A fitted model's guesses for materials that may not exist.

According to ML-r²SCAN, Mg3Sr (P6_3/mmc, #194) has a plasma frequency ωp of 4.2 eV.
According to ML-r²SCAN, Sr2Al4Zn4Ge6Bi (R-3m) has a plasma frequency ωp of 3.1 eV.
At the ML-r²SCAN level, Zr4ZnC3 (P63/mmc) shows a plasma frequency ωp of 3.1 eV.
According to ML-r²SCAN, Au2Pd2Zn5AlSc3Ba4 (P6_3mc, #186) has a plasma frequency ωp of 2.3 eV.
At the ML-r²SCAN level, Rh2ScSi2 (I4/mmm, #139) shows a plasma frequency ωp of 4.4 eV.
According to ML-r²SCAN, Cr2CoTe4 (Fd-3m, #227) has a plasma frequency ωp of 1.5 eV.
According to ML-r²SCAN, Pt6ZrTb (Fm-3m, #225) has a plasma frequency ωp of 4.2 eV.
At the ML-r²SCAN level, RhNi5Al9Mn2 (P4/mmm, #123) shows a plasma frequency ωp of 4.4 eV.
According to ML-r²SCAN, In4GaSiAgSn4 (P4mm, #99) has a plasma frequency ωp of 7.0 eV.
According to ML-r²SCAN, LaNi4Al5 (P4/mmm, #123) has a plasma frequency ωp of 5.1 eV.
According to ML-r²SCAN, Nb3GaBa4O12 (Im-3m, #229) has a plasma frequency ωp of 2.1 eV.
At the ML-r²SCAN level, PbAuLa (Pnma, #62) shows a plasma frequency ωp of 1.7 eV.
At the ML-r²SCAN level, Pt3NiCo2V18 (Cmmm, #65) shows a plasma frequency ωp of 2.8 eV.
At the ML-r²SCAN level, Au2SrBa4 (Ima2, #46) shows a plasma frequency ωp of 1.6 eV.
At the ML-r²SCAN level, Hf2GeAlTe2 (P-4m2, #115) shows a ħω_p (r²SCAN) of 3.7 eV.
At the ML-r²SCAN level, CeY9ZnSi12Ni10 (P3m1, #156) shows a plasma frequency ωp of 2.7 eV.
According to ML-r²SCAN, Au2Pd8As (P4/mmm, #123) has a plasma frequency ωp of 4.6 eV.
According to ML-r²SCAN, MnAuSnGe2 (I4mm) has a plasma frequency ωp of 4.7 eV.
According to ML-r²SCAN, Ta3Zr2P2 (C2/m, #12) has a plasma frequency ωp of 3.3 eV.
At the ML-r²SCAN level, Ir2BaO6 (R3, #146) shows a plasma frequency ωp of 0.9 eV.
According to ML-r²SCAN, ZnCu2Y6 (Immm, #71) has a plasma frequency ωp of 1.6 eV.
According to ML-r²SCAN, Ni3Ga6Sn2 (R-3m, #166) has a plasma frequency ωp of 5.7 eV.
At the ML-r²SCAN level, Cu5La2Si (Pbam, #55) shows a plasma frequency ωp of 3.0 eV.
At the ML-r2SCAN, from the Fermi surface level, Pt5Ge2 (Immm) shows a direction-averaged plasma frequency of 4.0 eV.
At the ML-r²SCAN level, Eu3CeO6 (R-3, #148) shows a plasma frequency ωp of 0.3 eV.
According to ML-r²SCAN, ZrRe2P2 (R-3m, #166) has a plasma frequency ωp of 4.0 eV.
At the ML-r²SCAN level, Pt9Pd10Zn3Sc8Y2 (Cm, #8) shows a plasma frequency ωp of 3.2 eV.
According to ML-r²SCAN, SnGa2Sc5 (I4/mcm, #140) has a plasma frequency ωp of 1.8 eV.
At the ML-r²SCAN level, Lu6SbAs3P2 (C2/m, #12) shows a plasma frequency ωp of 2.2 eV.
At the ML-r²SCAN level, InZr6C (R-3, #148) shows a plasma frequency ωp of 2.4 eV.
At the ML-r²SCAN level, TaW7Se16 (P-6m2) shows a plasma frequency ωp of 1.3 eV.
At the ML-r²SCAN level, La4Y3SiPt4Se4 (P-4) shows a plasma frequency ωp of 2.0 eV.